{"formula": "MgPdCu", "sg": "P3", "xc": "ML-r2SCAN", "reflectivity (650 nm) [%]": 71}
{"formula": "V₄WRh₅", "sg": "P4/mmm", "xc": "ML-r2SCAN", "reflectivity (650 nm) [%]": 64}
{"formula": "Ca₄AgBrN₂", "sg": "Amm2", "xc": "ML-r2SCAN", "reflectivity (650 nm) [%]": 33}
{"formula": "La2Ga3Ge", "sg": "Fmmm", "xc": "ML-r2SCAN", "reflectivity (650 nm) [%]": 52}
{"formula": "Dy₆Al₂₃", "sg": "Fm3̄m", "xc": "ML-r2SCAN", "reflectivity (650 nm) [%]": 64}
{"formula": "AsLaSi₂", "sg": "Amm2", "xc": "ML-r2SCAN", "reflectivity (650 nm) [%]": 50}
{"formula": "CrMnIr₂", "sg": "P4/mmm", "xc": "ML-r2SCAN", "reflectivity (650 nm) [%]": 59}
{"formula": "Y2Pd5In2", "sg": "P4/mmm", "xc": "ML-r2SCAN", "reflectivity (650 nm) [%]": 59}
{"formula": "Sr₆Pt₅Au", "sg": "C2/m", "xc": "ML-r2SCAN", "reflectivity (650 nm) [%]": 51}
{"formula": "Sr₃Y₄Zr₈", "sg": "C2/m", "xc": "ML-r2SCAN+rVV10", "reflectivity (650 nm) [%]": 56}
{"formula": "VSeS", "sg": "P3m1", "xc": "ML-r2SCAN+rVV10", "reflectivity (650 nm) [%]": 45}
{"formula": "ThCr2Si2-type NdCo₂P₂", "xc": "ML-r2SCAN", "reflectivity (650 nm) [%]": 48}
{"formula": "La3Mg2Ir4", "sg": "C2/m", "xc": "ML-r2SCAN", "reflectivity (650 nm) [%]": 54}
{"formula": "TlTe2Pd8Se4O6", "sg": "P-6m2", "xc": "ML-r2SCAN", "reflectivity (650 nm) [%]": 42}
{"formula": "Y₂MnSi₅Ni₉Rh₅", "sg": "Immm", "xc": "ML-r2SCAN", "reflectivity (650 nm) [%]": 58}
{"formula": "Ni₆Rh₅Cu", "sg": "P3m1", "xc": "ML-r2SCAN", "reflectivity (650 nm) [%]": 73}
{"formula": "C₂Co₃Ga", "sg": "P6₃/mmc", "xc": "ML-r2SCAN", "reflectivity (650 nm) [%]": 52}
{"formula": "Sc₄SnN₂As", "sg": "P6̄m2", "xc": "ML-r2SCAN", "reflectivity (650 nm) [%]": 49}
{"formula": "Sr₂ScRh₄Sn₃", "sg": "P4̄m2", "xc": "ML-r2SCAN", "reflectivity (650 nm) [%]": 49}
{"formula": "Hf3RuN", "sg": "Pm-3m", "xc": "ML-r2SCAN", "reflectivity (650 nm) [%]": 48}
{"formula": "ZrTiZn2", "sg": "P4/mmm", "xc": "ML-r2SCAN", "reflectivity (650 nm) [%]": 55}
{"formula": "CoRh₅Se₈", "sg": "P2/m", "xc": "ML-r2SCAN", "reflectivity (650 nm) [%]": 50}
{"formula": "Ba₂Sr₃LaMg₃Ir₃", "sg": "Cm", "xc": "ML-r2SCAN+rVV10", "reflectivity (650 nm) [%]": 49}
{"formula": "HfFe₂Al", "sg": "P4/mmm", "xc": "ML-r2SCAN", "reflectivity (650 nm) [%]": 52}